Estimated by a model fitted to DFT

Hf0.5Zr0.5O2 in hafnia's polar orthorhombic form, with Hf and Zr in alternate (001) planes, W replacing a Hf atom paired with the Zr vacancy by ML-estimated HSE06 (remark: shallow levels aren't counted) -> +2/+1 thermodynamic level (from VBM) 0.97 eV
β-Ga2O3, Be_Ga-Mn_Ga complex by ML-HSE06 -> binding energy (positive if they attract) (Be_Ga(-1) + Mn_Ga(+1) → Be_Ga–Mn_Ga(0)) 0.56 eV
α-Al2O3, Sn substituting for Al paired with Sn at a site normally held by Al at nearest-neighbour distance by ML-estimated HSE06 -> binding energy with the Fermi level at mid-gap -0.47 eV
c-Si, Te occupying one Si site immediately neighbouring I at a site normally held by Si by ML-predicted HSE06 -> binding energy of the pair in charge state +1 1.59 eV
SiC (F-43m), Sn migration by the vacancy mechanism, 3C, on Si's site, paired with a vacancy of Si, charge +2 by ML-r2SCAN -> diffusion barrier 7.12 eV
zircon (ZrSiO4), magnesium replacing a zirconium atom beside substitutional carbon on the silicon sublattice by ML-HSE06 -> binding energy (attraction positive) for C_Si(+1) + Mg_Zr(+1) → C_Si–Mg_Zr(+2) 0.59 eV
o-HfO2 (Pca21), Ag-on-Hf substitution and the Sc_Hf substitutional defect side by side by ML-HSE06 -> reaction energy gain for Ag_Hf(-1) + Sc_Hf(-1) → Ag_Hf–Sc_Hf(-2) 0.18 eV
monoclinic ZrO2, O_Zr-Na_i complex by ML-predicted HSE06 -> neutral complex dissociation energy 3.2 eV
ZB GaAs, S occupying one As site directly beside one Cu atom in an interstitial position by ML-predicted HSE06 -> binding energy of the complex formed via S_As(+1) + Cu_i(-1) → S_As–Cu_i(0) 0.66 eV
InGaZnO4 (P2/m), substitutional Al on the In site in the first coordination shell of Ga at a site normally held by Zn, an ordered alloy by ML-predicted HSE06 -> binding energy (positive if they attract) (Fermi level at the valence band's top) -0.03 eV
anatase (TiO2), F on the O sublattice next to one S atom in place of a host O atom by ML-estimated HSE06 -> binding energy (positive if they attract) (F_O(+1) + S_O(+2) → F_O–S_O(+3)) 0 eV
low quartz (SiO2), complex of a F_O substitution and an Y_Si substitution by ML-HSE06 -> Fermi-level-dependent binding energy at the valence band's top 0.95 eV
wurtzite GaN, complex of Y in place of one Ga atom and a Li_i interstitial by ML-predicted HSE06 -> neutral binding energy 0.11 eV